# Approximate values from a learned model for materials that may not exist (not simulated directly)

ML-HSE06 predicts that the francium molybdenum bromide Fr₂MoBr₆ (Fm-3m, #225) has an estimated E_gap of 1.17 eV. ML-r²SCAN gives SrCaGe₄P₄ (P6₃/mmc, #194) an effective mass of electrons of 0.36 m0. ML-HSE06 gives MgTiTeO6 (P-31c) a high-frequency dielectric constant ε_∞ of 3.88. ML-r²SCAN predicts that a stack with a mixed oxide of dysprosium (50%) and protactinium (50%) between amorphous SiO₂ and amorphous HfO₂ (remark: a learned potential made the glass; this method failed a lab check; the HfO2 is largely crystalline) has a shift in threshold voltage of -0.183 V. ML-r2SCAN with HSE06 band edges predicts that VCoSi on InAlAs2(001) (remark: this method failed a lab check) has an n-SBH of 0.62 eV. ML-r²SCAN predicts that BaNd₆Si₃NiO₁₇ (P6₃, #173) has an ε_s of 15.8. ML-r2SCAN+rVV10 gives AcIBrH (R3m, #160) an effective mass of electrons of 0.72 m0. ML-HSE06 gives the aluminum tin antimonide AlSn₄Sb₅ (R3m, #160) a heat of formation of 0.00 eV per atom. an ML model of a dielectric-dependent hybrid with spin–orbit coupling gives the BaSnO₃/KTaO₃ heterojunction on a (001) BaSnO₃ substrate (remark: this method failed a lab check) a valence band step from KTaO₃ to BaSnO₃ of -0.43 eV. ML-r²SCAN predicts that MgB₂S₄ (Cccm, #66) has an ε_s of 9.0. ML-r2SCAN+rVV10 with HSE06 band edges predicts that a film of SrHg (111) on KDyS₂ (10-14) (remark: this method failed a lab check; 4f levels left out) has an n-SBH of 0.43 eV. ML-r2SCAN+rVV10 with HSE06 band edges gives cubic LaAlO₃ (110) on ThCu₂P₂ (0001) a valence band step from ThCu₂P₂ to LaAlO₃ of -3.18 eV. ML-r²SCAN gives the (116) surface of BaMg3Zn12Te16 (I-4m2) a surface energy σ of 0.35 J/m2. ML-r2SCAN with HSE06's shift predicts that amorphous La80Pd20 oxide (remark: a learned potential made the glass; this method failed a lab check) has an estimated optical band gap (Tauc) of 3.65 eV. ML-r²SCAN gives a neutral vacant fluorine site (VF) in sodium scandium fluoride NaSc₂F₇ (Cmmm, #65) (F-rich) a formation energy E_f of 6.31 eV. ML-r²SCAN gives a neutral vacant sulfur site (VS) in SrZn₇Ga₈Cu₈S₂₄ (Cmcm, #63) (S-rich) a formation energy E_f of 2.72 eV.